Estimated by a model fitted to DFT

## monoclinic HfO2 in P21/c, nearest-neighbor pair of an extra, interstitial Cu atom and interstitial Cu
surrogate HSE06 results
binding energy (positive if they attract) (Cu_i(-1) + Cu_i(-1) → Cu_i–Cu_i(-2)): 0.46 eV

## monoclinic ZrO2, Li_i-O_i pair
estimated HSE06 results
neutral binding energy: 2.69 eV

## cubic BN, Be_B-P_N pair
ML-HSE06 results
binding energy (positive if they attract) (between neutral defects): 1.15 eV

## bixbyite In2O3 in Ia-3, Cu_i defect in the first coordination shell of the P_In substitutional defect
estimated HSE06 results
reaction energy gain for P_In(+2) + Cu_i(+1) → P_In–Cu_i(+3): 0.07 eV

## 3C-SiC in F-43m, Au on C's site next to B on Si's site
estimated HSE06 results
fixed-charge binding energy (q = 0): 2.3 eV

## Hf0.5Zr0.5O2 in hafnia's polar orthorhombic form, with Hf and Zr in alternate (001) planes, single B atom replacing Zr in the first coordination shell of a single Hf atom replacing O
ML-predicted HSE06 results
binding energy (positive if they attract) (B_Zr(-1) + Hf_O(+4) → B_Zr–Hf_O(+3)): 3.96 eV

## α-Al2O3, Mo atom occupying an Al site beside a Li_Al substitution
ML-estimated HSE06 results
energy lowering upon pairing, Li_Al(-2) + Mo_Al(0) → Li_Al–Mo_Al(-2): 0.23 eV

## ZnTe in F-43m, F replacing a Te atom next to F on the Te site
ML-estimated HSE06 results
binding energy of the +2 complex: 0.29 eV

## zinc-blende InP in F-43m, As on the In site next to Se substituting for P
ML-predicted HSE06 results
neutral complex dissociation energy: 0.59 eV

## zinc-blende GaP, B substituting for Ga and a single Ta atom replacing Ga on neighbouring sites
surrogate HSE06 results
binding energy at E_F = the conduction band's bottom: 0.14 eV

## wurtzite GaN, V_N-Cl_i complex
ML-predicted HSE06 results
binding energy (positive if they attract) (between neutral defects): 2.76 eV

## wurtzite AlN, substitutional Ga on the N site as a nearest neighbour of Te substituting for N
ML-HSE06 results
binding energy (positive if they attract) (between neutral defects): 2.73 eV

## monoclinic Ga2O3, Si substituting for Ga next to a Fe atom at an interstitial site
estimated HSE06 results
binding energy (positive if they attract) (Si_Ga(+1) + Fe_i(+2) → Si_Ga–Fe_i(+3)): -0.74 eV

## C in Fd-3m, Si_C substitution next to a C interstitial
ML-HSE06 results
stabilization energy of the pair in Si_C(0) + C_i(+1) → Si_C–C_i(+1): 1.29 eV

## bulk 2H-WSe2, nearest-neighbour configuration of the W vacancy and the Ti-on-W substitution
estimated HSE06 results
binding energy (positive if they attract) (Fermi level at the conduction band's bottom): -0.72 eV

## beta-Si3N4 in P63/m, extra Cr atom between lattice sites immediately neighbouring In on the Si sublattice
ML-predicted HSE06 results
binding energy (positive if they attract) (In_Si(-1) + Cr_i(+2) → In_Si–Cr_i(+1)): 1.65 eV

## bixbyite Y2O3, V_O defect next to substitutional Cd on the Y site
ML-predicted HSE06 results
binding energy (positive if they attract) (Cd_Y(-1) + v_O(0) → Cd_Y–v_O(-1)): 0.97 eV

## zinc-blende AlAs in F-43m, Cl_As substitution next to an antimony atom occupying an aluminum site
ML-predicted HSE06 results
binding energy when E_F lies at the valence band's top: -1.38 eV

## hexagonal La2O3 in P-3m1, Se on O's site next to a vacancy of La
surrogate HSE06 results
reaction energy gain for Se_O(0) + v_La(-3) → Se_O–v_La(-3): 1.02 eV

## zircon-type HfSiO4, first-neighbour pair formed by the C_O substitutional defect and the Y_Hf substitutional defect
ML-HSE06 results
binding energy of the 0 complex: 0.57 eV

## silicon, Si vacancy directly beside a single Na interstitial
estimated HSE06 results
binding energy (positive if they attract) (v_Si(-2) + Na_i(+1) + e⁻ → v_Si–Na_i(-2)): 1.46 eV

## zinc-blende CdTe, one H atom in an interstitial position paired with C substituting for Te at nearest-neighbour distance
ML-predicted HSE06 results
reaction energy gain for C_Te(-2) + H_i(+1) → C_Te–H_i(-1): 1.88 eV

## zinc-blende GaAs, nearest-neighbour pair of the Zr-on-Ga substitution and C substituting for Ga
ML-estimated HSE06 results
neutral complex dissociation energy: 0.76 eV

## wurtzite ZnO in P63mc, As on Zn's site next to interstitial Zn
ML-predicted HSE06 results
binding energy with the Fermi level at the valence band's top: -2.51 eV

## cuprite Cu2O, Nb_Cu substitution paired with a Ti_Cu substitution
surrogate HSE06 results
binding energy in the neutral charge state: 0.1 eV

## alpha-quartz SiO2 in P3221, F atom at an interstitial site beside an I_O substitution
estimated HSE06 results
binding energy associated with I_O(+1) + F_i(0) → I_O–F_i(+1): 2.27 eV

## rutile SnO2, Ga on Sn's site next to Si on O's site
ML-HSE06 results
fixed-charge binding energy for Ga_Sn(-1) + Si_O(+2) → Ga_Sn–Si_O(+1): 2.11 eV

## Ge, complex of a vanadium substitutional and a lattice vacancy
ML-predicted HSE06 results
complex binding energy (vanadium_Ge⁺ + V_Ge²⁻ -> (vanadium_Ge–V_Ge)⁻, positive means attraction): 1.54 eV

## orthorhombic Si2N2O, single C atom replacing N with substitutional I on the O site as its nearest neighbour
estimated HSE06 results
binding energy evaluated at the conduction band's bottom: -0.19 eV

## antiferrodistortive SrTiO3, F_O substitution beside substitutional carbon on the strontium sublattice
ML-HSE06 results
E_B (neutral): 0.4 eV